Properties predicted by machine learning for materials that may not exist:

| Crystal | Symmetry | Method | Result |
|---|---|---|---|
| La3Ir2Al4 | C2/m | ML-DFT (r2SCAN) | plasmonic quality factor −ε1/ε2 at 633 nm 0.15 |
| SrNp2Se6 | Immm | ML-r2SCAN+rVV10 | spin polarization of the current 7 % |